Machine-learning estimates, not calculations

{"formula": "CaTiO3(100)/Na3OCl(110)", "xc": "surrogate r²SCAN+rVV10", "work per unit area to separate the interface into two free surfaces [J m⁻²]": 0.62}
{"formula": "Pm-3m HfRu(100) on Pnma LaScO3(001)", "xc": "surrogate r²SCAN+rVV10", "remark": "this method failed a lab check: work of separation", "work per unit area to separate the interface into two free surfaces [J m⁻²]": 2.59}
{"formula": "Pt(110)/Bi2S3(100)", "xc": "surrogate r²SCAN+rVV10", "remark": "this method failed a lab check: work of separation", "work per unit area to separate the interface into two free surfaces [J m⁻²]": 1.55}
{"formula": "Pm-3m LuPd(100) on Pnma GaO2H(100)", "xc": "surrogate r²SCAN+rVV10", "remark": "this method failed a lab check: work of separation", "work per unit area to separate the interface into two free surfaces [J m⁻²]": 2.3}
{"formula": "HfW2(100)/YRh2(100)", "xc": "surrogate r²SCAN+rVV10", "work per unit area to separate the interface into two free surfaces [J m⁻²]": 5.89}
{"formula": "Fe(110)/AgAlSe2(103)", "xc": "surrogate r²SCAN+rVV10", "remark": "this method failed a lab check: work of separation", "work per unit area to separate the interface into two free surfaces [J m⁻²]": 2.02}
{"formula": "In(101)/VNi3(101)", "xc": "surrogate r²SCAN+rVV10", "work per unit area to separate the interface into two free surfaces [J m⁻²]": 3.28}
{"formula": "YZn(111)/NiTe2(0001)", "xc": "surrogate r²SCAN+rVV10", "work per unit area to separate the interface into two free surfaces [J m⁻²]": 2.3}
{"formula": "Pmn21 WTe2(001) on P63/mmc PtSb(10-11)", "xc": "surrogate r²SCAN+rVV10", "work per unit area to separate the interface into two free surfaces [J m⁻²]": 0.78}
{"formula": "CuAl(001)/HoS(100)", "xc": "surrogate r²SCAN+rVV10", "work per unit area to separate the interface into two free surfaces [J m⁻²]": 1.77}
{"formula": "RbLuS2(0001)/RuAl2(001)", "xc": "surrogate r²SCAN+rVV10", "work per unit area to separate the interface into two free surfaces [J m⁻²]": 0.35}
{"formula": "Sb2S3(100)/AlAs(110)", "xc": "surrogate r²SCAN+rVV10", "work per unit area to separate the interface into two free surfaces [J m⁻²]": 0.45}
{"formula": "Ti3AlC(111)/SnSe2(0001)", "xc": "surrogate r²SCAN+rVV10", "remark": "this method failed a lab check: work of separation", "work per unit area to separate the interface into two free surfaces [J m⁻²]": 3.22}
{"formula": "HfMo2(100)/BeSe(110)", "xc": "surrogate r²SCAN+rVV10", "remark": "this method failed a lab check: work of separation", "work per unit area to separate the interface into two free surfaces [J m⁻²]": 1.91}
{"formula": "Ag(100)/NbSi2(0001)", "xc": "surrogate r²SCAN+rVV10", "work per unit area to separate the interface into two free surfaces [J m⁻²]": 2.29}
{"formula": "Ce(001)/SrMoO4(112)", "xc": "surrogate r²SCAN+rVV10", "remark": "this method failed a lab check: a work of adhesion's change between two substrates", "reversible work per unit area to separate the interface into two free surfaces [J m⁻²]": 2.07}
{"formula": "BaMgF4(010)/PrScO3(001)", "xc": "surrogate r²SCAN+rVV10", "work per unit area to separate the interface into two free surfaces [J m⁻²]": 1.02}
{"formula": "Pt3Sn(111)/Ta2Si(101)", "xc": "surrogate r²SCAN+rVV10", "remark": "this method has passed no lab check, and failed one on pairs that react", "reversible work per unit area to separate the interface into two free surfaces [J m⁻²]": 3.95}
{"formula": "Ir(110)/MoC(11-20)", "xc": "surrogate r²SCAN+rVV10", "work per unit area to separate the interface into two free surfaces [J m⁻²]": 5.52}
{"formula": "Se(10-10)/YTaO4(001)", "xc": "surrogate r²SCAN+rVV10", "work per unit area to separate the interface into two free surfaces [J m⁻²]": 0.38}
{"formula": "Fe(110)/VB(111)", "xc": "surrogate r²SCAN+rVV10", "remark": "this method has passed no lab check, and failed one on pairs that react", "reversible work per unit area to separate the interface into two free surfaces [J m⁻²]": 5.09}
{"formula": "LaZn(100)/Sr(10-10)", "xc": "surrogate r²SCAN+rVV10", "work per unit area to separate the interface into two free surfaces [J m⁻²]": 1.42}
{"formula": "Ru(0001)/Sc2Te3(001)", "xc": "surrogate r²SCAN+rVV10", "remark": "this method failed a lab check: work of separation", "work per unit area to separate the interface into two free surfaces [J m⁻²]": 1.84}
{"formula": "P4/mbm Mo3B2(100) on Pm-3m FeNi3(100)", "xc": "surrogate r²SCAN+rVV10", "work per unit area to separate the interface into two free surfaces [J m⁻²]": 4.89}